Surrogate-model predictions

Crystal	Theory	Remark	Result
tetragonal Mo2N(101) grown on cubic Ti3AlN(110)	ML-estimated r²SCAN+rVV10	-	work per unit area to separate the interface into two free surfaces 5.05 J/m^2
tetragonal ZrS(001) grown on hexagonal BN(0001)	ML-estimated r²SCAN+rVV10	this method failed a lab check: work of separation	work per unit area to separate the interface into two free surfaces 0.4 J/m^2
cubic Si(111) grown on cubic MgSe(100)	ML-estimated r²SCAN+rVV10	-	work per unit area to separate the interface into two free surfaces 1.11 J/m^2
Immm Rb2PtS2(001) on Fm-3m ScN(100)	ML-estimated r²SCAN+rVV10	-	work per unit area to separate the interface into two free surfaces 0.31 J/m^2
Pnma La2TiO5(100) on Pm-3m KZnF3(110)	ML-estimated r²SCAN+rVV10	-	work per unit area to separate the interface into two free surfaces 1.59 J/m^2
cubic Cu(110) grown on rhombohedral KErTe2(10-14)	ML-estimated r²SCAN+rVV10	this method failed a lab check: work of separation	work per unit area to separate the interface into two free surfaces 1.19 J/m^2
P-3m1 Cs2PtC2(10-10) on P-3m1 Sm2O2S(01-11)	ML-estimated r²SCAN+rVV10	-	work per unit area to separate the interface into two free surfaces 0.22 J/m^2
tetragonal MnF2(100) grown on tetragonal CaMoO4(101)	ML-estimated r²SCAN+rVV10	-	work per unit area to separate the interface into two free surfaces 0.78 J/m^2
orthorhombic Pd3B(001) grown on orthorhombic BaSiN2(010)	ML-estimated r²SCAN+rVV10	this method failed a lab check: work of separation	work per unit area to separate the interface into two free surfaces 1.05 J/m^2
tetragonal TaP(001) grown on cubic RbCaF3(100)	ML-estimated r²SCAN+rVV10	this method failed a lab check: work of separation	work per unit area to separate the interface into two free surfaces 1.05 J/m^2
tetragonal W2B(211) grown on cubic Pt(110)	ML-estimated r²SCAN+rVV10	-	work per unit area to separate the interface into two free surfaces 5.36 J/m^2
orthorhombic TaB(001) grown on hexagonal PdTe(10-11)	ML-estimated r²SCAN+rVV10	-	work per unit area to separate the interface into two free surfaces 2.85 J/m^2
cubic Ac(111) grown on orthorhombic KO(111)	ML-estimated r²SCAN+rVV10	this method failed a lab check: work of separation	work per unit area to separate the interface into two free surfaces 0.41 J/m^2
TiO2(110) (brookite type)/Ce(111) interface	ML-estimated r²SCAN+rVV10	this method failed a lab check: a work of adhesion's change between two substrates	reversible work per unit area to separate the interface into two free surfaces 2.57 J/m^2
zircon-structured YVO4(100)/Ca(001) interface	ML-estimated r²SCAN+rVV10	this method failed a lab check: a work of adhesion's change between two substrates	reversible work per unit area to separate the interface into two free surfaces 1.52 J/m^2
P-31m CdAs2O6(10-11) on Pnma TaVO5(100)	ML-estimated r²SCAN+rVV10	-	work per unit area to separate the interface into two free surfaces 0.24 J/m^2
Pt-terminated delafossite-structured PtCoO2(0001)/Nb(110) interface	ML-estimated r²SCAN+rVV10	this method has passed no lab check, and failed one on pairs that react	reversible work per unit area to separate the interface into two free surfaces 6.67 J/m^2
hexagonal PtSb(10-10) grown on tetragonal SrMoO4(001)	ML-estimated r²SCAN+rVV10	this method failed a lab check: work of separation	work per unit area to separate the interface into two free surfaces 0.28 J/m^2
La(111) on MoO2(010) (tugarinovite structure)	ML-estimated r²SCAN+rVV10	this method has passed no lab check, and failed one on pairs that react	reversible work per unit area to separate the interface into two free surfaces 3.21 J/m^2
SiC(100) [F-43m] grown on orthorhombic Ba2ZnAs2(010)	ML-estimated r²SCAN+rVV10	-	work per unit area to separate the interface into two free surfaces 1.98 J/m^2
hexagonal V2AlC(0001) grown on hexagonal Hf3Al3C5(0001)	ML-estimated r²SCAN+rVV10	-	work per unit area to separate the interface into two free surfaces 3.66 J/m^2
Fm-3m NaF(100) on P42/mnm MgH2(101)	ML-estimated r²SCAN+rVV10	-	work per unit area to separate the interface into two free surfaces 0.35 J/m^2
orthorhombic Nb5B6(010) grown on hexagonal NbB2(0001)	ML-estimated r²SCAN+rVV10	-	work per unit area to separate the interface into two free surfaces 5.06 J/m^2
rhombohedral GeTe(11-20) grown on cubic LiZnN(110)	ML-estimated r²SCAN+rVV10	-	work per unit area to separate the interface into two free surfaces 0.91 J/m^2